Surrogate-model predictions for materials that may not exist (not first-principles results):

compound & symmetry & method & result \\
\hline
orthorhombic Ba$_3$Pd$_4$Ge$_4$ & Immm & ML-r2SCAN & plasma frequency ω$_p$ 3.47 eV \\
Sr3Rh2 & R-3 & ML-r2SCAN+rVV10, from the Fermi surface & mean plasma frequency 1.83 eV \\
orthorhombic Y$_6$Mn$_3$Cu$_4$Si$_{15}$Ni$_2$ & Ibam & ML-r2SCAN & plasma frequency ω$_p$ 1.98 eV \\
orthorhombic CoRhNb$_4$ & Pmmm & ML-r2SCAN & plasma frequency ω$_p$ 3.91 eV \\
Mg6Ga3Fe2B3Pt20 & R-3m & ML-r2SCAN & plasma frequency ω$_p$ 2.68 eV \\
tetragonal La$_4$ScIn$_3$ & I4/mmm & ML-r2SCAN & plasma frequency ω$_p$ 2.34 eV \\
orthorhombic Ta$_2$Pd$_8$As & Immm & ML-r2SCAN & plasma frequency ω$_p$ 2.94 eV \\
orthorhombic Ca$_2$Co & Pnma & ML-r2SCAN, from the Fermi surface & mean plasma frequency 1.77 eV \\
tetragonal KNb$_2$Fe & I4/mmm & ML-r2SCAN & plasma frequency ω$_p$ 2.91 eV \\
hexagonal Zr$_3$Rh$_2$CuAl$_3$ & P-62m & ML-r2SCAN & plasma frequency ω$_p$ 3.24 eV \\
rhombohedral Nd$_2$Fe$_{15}$Te$_2$ & R-3m & ML-r2SCAN & plasma frequency ω$_p$ 2.46 eV \\
rhombohedral InSnSiSb & R-3m & ML-r2SCAN+rVV10 & plasma frequency ω$_p$ 2.14 eV \\
tetragonal Hf$_3$ScCu$_2$B$_4$ & P4mm & ML-r2SCAN & plasma frequency ω$_p$ 3.78 eV \\
tetragonal BaNiAuP & P4/nmm & ML-r2SCAN & plasma frequency ω$_p$ 4.34 eV \\
monoclinic ZnIn & Cm & ML-r2SCAN & plasma frequency ω$_p$ 8.57 eV \\
Mg2Sc2FeCuAu10 & P3m1 & ML-r2SCAN & plasma frequency ω$_p$ 3.77 eV \\
orthorhombic Ti$_8$Si$_4$Ni$_3$Pt$_9$ & Pmmm & ML-r2SCAN & plasma frequency ω$_p$ 2.25 eV \\
orthorhombic LaRhIn & Imma & ML-r2SCAN & plasma frequency ω$_p$ 3.94 eV \\
Zr8Ge2C7 & P4/mbm & ML-r2SCAN & plasma frequency ω$_p$ 2.99 eV \\
La8Sn3NSe4 & R-3m & ML-r2SCAN+rVV10 & plasma frequency ω$_p$ 2.12 eV \\
tetragonal Ni$_4$Ce$_2$N & I4/mmm & ML-r2SCAN & plasma frequency ω$_p$ 2.20 eV \\
orthorhombic Fe$_5$Au$_6$Ge & Immm & ML-r2SCAN & plasma frequency ω$_p$ 4.61 eV \\
tetragonal Au$_2$Pd$_4$Cu$_2$Si & I4/mmm & ML-r2SCAN & plasma frequency ω$_p$ 5.35 eV \\
NaMgB4 & P6/mmm & ML-r2SCAN & intraband plasma energy at the r2SCAN level 5.27 eV \\